Calculated results with some random noise added

{"compound": "cubic diamond (carbon)", "system": "O–C complex (O_C–C_i)", "method": "approximate HSE06", "E_bind (positive = bound) for neutral defects [eV]": 10.12}
{"compound": "bixbyite diindium trioxide", "system": "C–Ge complex (C_O–Ge_In)", "method": "approximate HSE06", "remark": "the host may rearrange around C_O–Ge_In(+7); C_O–Ge_In(+7) may not be converged; C_O(+6) may not be converged", "E_bind (positive = bound) for C_O^•••••• + Ge_In^• → (C_O-Ge_In)^••••••• [eV]": -1.25}
{"compound": "diamond-cubic germanium", "system": "C–P complex (C_Ge–P_Ge)", "method": "approximate HSE06", "E_bind (positive = bound) for C_Ge^× + P_Ge^• + e⁻ → (C_Ge-P_Ge)^× [eV]": -0.05}
{"compound": "wurtzite GaN", "space_group": "P63mc", "system": "Cd on Ga's site next to interstitial Be", "method": "approximate HSE06", "E_bind (positive = bound) for Cd_Ga′ + Be_i^•• → (Cd_Ga-Be_i)^• [eV]": 1.16}
{"compound": "m-hafnium(IV) oxide", "system": "C–Ca complex (C_O–Ca_Hf)", "method": "approximate HSE06", "E_bind (positive = bound) for C_O′ + Ca_Hf′′ → (C_O-Ca_Hf)′′′ [eV]": -0.54}
{"compound": "zincblende zinc monoselenide", "space_group": "F-43m, no. 216", "system": "N–vacancy complex (N_Se–V_Se)", "method": "approximate HSE06", "E_bind (positive = bound) for neutral defects [eV]": 1.44}
{"compound": "zincblende indium monophosphide", "system": "N–vacancy complex (N_P–V_P)", "method": "approximate HSE06", "E_bind (positive = bound) for Fermi level at the conduction band minimum [eV]": 0.12}
{"compound": "2H-moly disulfide", "space_group": "P6_3/mmc, no. 194", "system": "O–Ti complex (O_S–Ti_Mo)", "method": "approximate HSE06", "E_bind (positive = bound) for neutral defects [eV]": 0.32}
{"compound": "diamond cubic elemental silicon", "space_group": "Fd-3m, no. 227", "system": "Sn–H complex (Sn_Si–H_i)", "method": "approximate HSE06", "E_bind (positive = bound) for neutral defects [eV]": 0.55}
{"compound": "rutile TiO2", "space_group": "P42/mnm", "system": "Al on Ti's site next to F on O's site", "method": "approximate HSE06", "remark": "sensitive to the host's soft mode", "E_bind (positive = bound) for Al_Ti′ + F_O^× → (Al_Ti-F_O)′ [eV]": -0.19}
{"compound": "cubic scandium sesquioxide", "space_group": "Ia-3, no. 206", "system": "F–Mg complex (F_O–Mg_Sc)", "method": "approximate HSE06", "E_bind (positive = bound) for neutral defects [eV]": 5.46}
{"compound": "zincblende gallium monoarsenide", "system": "Sn–Te complex (Sn_Ga–Te_As)", "method": "approximate HSE06", "E_bind (positive = bound) for Fermi level in the middle of the gap [eV]": -0.55}